# Surrogate-model predictions for real and hypothetical materials

Compound & Space group & Theory & Remark & Result \\
\hline
ErRaF5 & C2/c & ML-HSE & 4f levels left out & estimated bandgap 9.22 eV \\
non-crystalline Al0.58Si0.42O1.71 & - & ML-r²SCAN & a learned potential made the glass & estimated band gap including tail states 4.48 eV \\